We used a machine-learned model to estimate what the named method would give for every value below; these are not calculations or measurements. Some random noise has been added.

The table lists the ML-estimated r2SCAN relaxed work of separation (impurity left on the energetically preferred surface) for Pt(111) on La2O3(0001) (A-type sesquioxide structure) with 9.6 atoms/nm² of B between them (remark: not checked against measurements) as 1.94 J/m².
For the relaxed separation work for TiN(001) in contact with rhenium diboride-type ReB2(11-20) across an interface containing O impurities at 6.2e14 cm⁻² (remark: not checked against measurements), the ML-estimated r2SCAN value is about 1.2 J/m².
Turning to a layer of Pt(111) on a substrate of rutile-type RuO2(100) with 5.8 Cl atoms per square nanometre sandwiched between them (remark: this method has passed no lab check, and failed one on pairs that react), the ML-estimated r2SCAN+rVV10 relaxed adhesion energy (work per area to split the interface, minimized over which surface keeps the impurity) amounts to 0.85 J/m².
For substitutional C on the Si site placed at the VN-on-Si(111) interface (remark: an idealized interface), the minimum segregation energy (interface minus semiconductor interior, at the most favourable site) at the ML-estimated r2SCAN level of theory is -0.36 eV.
For a single B interstitial paired with a single Pd interstitial at nearest-neighbour distance in Ge, the neutral-state binding energy expected from ML-estimated HSE06 is 1.7 eV.
For the binding energy (energy released when two neutral defects form a neutral pair) of substitutional Br and the Co interstitial in adjacent positions in the germanium lattice, ML-estimated HSE06 yields 1.74 eV.
What does ML-estimated HSE06 give for the trap binding energy (last interstitial only, all species neutral, positive if trapped) of Si containing an extra Li atom between lattice sites attached to a vacant site bordered by one As in substitutional positions? 1.4 eV.
Entry for the Na_Sc substitutional defect directly beside Se at a site normally held by O in bixbyite Sc2O3: ML-estimated HSE06 neutral-pair binding energy (positive when the pair is more stable than its separate neutral parts) = 2.07 eV.
Applied to the Mg/Si(111) heterointerface hosting the Be-on-Si substitution (remark: an idealized interface), ML-estimated r2SCAN gives the segregation energy (minimum dopant energy over interface sites minus its energy within the semiconductor) as -1.3 eV.
The table lists the ML-estimated HSE06 neutral complex binding energy for the nearest-neighbour configuration of the H interstitial and an interstitial Cl atom in germanium as 1.3 eV.
